Estimated by a model fitted to DFT

Within estimated r²SCAN+rVV10, Ag(111) on a B-terminated ReB<sub>2</sub>(0001) substrate (remark: this method has passed no lab check, and failed one on pairs that react) is found to have a work of separation of 1.7 J/m².
Within estimated r²SCAN+rVV10, Pm-3m LuPd(110) on C2/c Nb2O5(100) (remark: this method failed a lab check: work of separation) is found to have a work of separation of 2.3 J/m².
Within estimated r²SCAN+rVV10, InGaAs<sub>2</sub>(100) (P-4m2) [zincblende (110)] on Ca<sub>3</sub>WO<sub>6</sub>(10-1) (P2<sub>1</sub>/c) is found to have a work of separation of 1.1 J/m².
CuPd(110) on a KMgF<sub>3</sub>(110) substrate was studied in estimated r²SCAN+rVV10 (remark: this method failed a lab check: a work of adhesion's change between two substrates), where its work of separation equals 0.5 J/m².
F-43m LuNiSb(110) on P63/mmc WSe2(0001) was studied in estimated r²SCAN+rVV10, where its work of separation equals 0.6 J/m².
Ccce AuSn4(001) on Fm-3m Ir(100) was studied in estimated r²SCAN+rVV10, where its work of separation equals 3.5 J/m².
Within estimated r²SCAN+rVV10, ZnF<sub>2</sub>(100) (P4<sub>2</sub>/mnm) on BaAgP(0001) (P6<sub>3</sub>/mmc) is found to have a work of separation of 0.6 J/m².
Within estimated r²SCAN+rVV10, Pb(111) on a PdSi(011) substrate (remark: this method has passed no lab check, and failed one on pairs that react) is found to have a work of separation of 1.4 J/m².
Within estimated r²SCAN+rVV10, HgPo(110) (Fm-3m) on SrTiO<sub>3</sub>(110) (Pm-3m) (remark: this method failed a lab check: work of separation) is found to have a work of separation of 0.5 J/m².
ZrMo<sub>2</sub>(100) (Fd-3m) on NiGe(001) (Pnma) was studied in estimated r²SCAN+rVV10, where its work of separation equals 4.4 J/m².
Within estimated r²SCAN+rVV10, Ca<sub>4</sub>Sb<sub>2</sub>O(001) (I4/mmm) on BaSe(100) (Fm-3m) is found to have a work of separation of 1 J/m².
Co(0001) (P6<sub>3</sub>/mmc) on SrGeTeO<sub>6</sub>(11-22) (P312) was studied in estimated r²SCAN+rVV10 (remark: this method failed a lab check: work of separation), where its work of separation equals 1.8 J/m².
AgAlS<sub>2</sub>(110) (I-42d) on MnO(100) (Fm-3m) was studied in estimated r²SCAN+rVV10, where its work of separation equals 0.8 J/m².
Within estimated r²SCAN+rVV10, CuAu(101) on a polar orthorhombic hafnia-type ZrO<sub>2</sub>(110) substrate (remark: this method failed a lab check: a work of adhesion's change between two substrates) is found to have a work of separation of 1.2 J/m².
Within estimated r²SCAN+rVV10, Li(110) (Im-3m) on SiO<sub>2</sub>(10-10) (P3<sub>2</sub>21) (remark: this method failed a lab check: work of separation) is found to have a work of separation of 3.3 J/m².
Within estimated r²SCAN+rVV10, InVO<sub>4</sub>(011) (Cmcm) on Ta<sub>3</sub>N<sub>5</sub>(110) (Cmcm) is found to have a work of separation of 1.5 J/m².
Within estimated r²SCAN+rVV10, MgO<sub>2</sub>H<sub>2</sub>(0001) (P-3m1) on NaF(100) (Fm-3m) is found to have a work of separation of 0.4 J/m².
Within estimated r²SCAN+rVV10, Cmcm BaPd(010) on P42/nmc Nb4O5(100) is found to have a work of separation of 1.8 J/m².
ZnO<sub>2</sub>H<sub>2</sub>(001) (P2<sub>1</sub>2<sub>1</sub>2<sub>1</sub>) on ZnO(10-10) (P6<sub>3</sub>mc) was studied in estimated r²SCAN+rVV10, where its work of separation equals 1.5 J/m².
YZn(100) (Pm-3m) on Sc<sub>4</sub>C<sub>3</sub>(110) (I-43d) was studied in estimated r²SCAN+rVV10 (remark: this method failed a lab check: work of separation), where its work of separation equals 2.3 J/m².
Within estimated r²SCAN+rVV10, Im-3m Li(111) on Fm-3m Ir(111) is found to have a work of separation of 3.3 J/m².
Within estimated r²SCAN+rVV10, Pm-3m TbMg(100) on P42/n Nb3Si(100) is found to have a work of separation of 3.1 J/m².
Within estimated r²SCAN+rVV10, Pm-3m FeNi3(110) on P42/mnm GeO2(110) (remark: this method failed a lab check: work of separation) is found to have a work of separation of 1.5 J/m².
Ni<sub>3</sub>Si(100) (Pm-3m) on Bi(01-15) (R-3m) was studied in estimated r²SCAN+rVV10, where its work of separation equals 2.3 J/m².